Estimates from a network trained on simulations

Ga2Al3Mg2YSr in C2/m
functional: ML-r2SCAN
volume: 22.2 Å³ per atom

Ti3ZrC2S2 in P3m1
functional: ML-r2SCAN
volume: 13.1 Å³ per atom

Ta3TeRu2S3 in P63/mmc
functional: ML-r2SCAN
volume: 18.3 Å³ per atom

DyTbSeO2 in I-4
functional: ML-r2SCAN
volume: 17.7 Å³ per atom

Th4At3I3Cl10 in C2/m
functional: ML-r2SCAN+rVV10
volume: 35.5 Å³ per atom

Mg3Pt12Sb in P4/mmm
functional: ML-r2SCAN
volume: 15.5 Å³ per atom

CsH3P2O6 in Pna21
functional: ML-r2SCAN
volume: 14.3 Å³ per atom

AlAg11Ba in C2/m
functional: ML-r2SCAN
volume: 19.7 Å³ per atom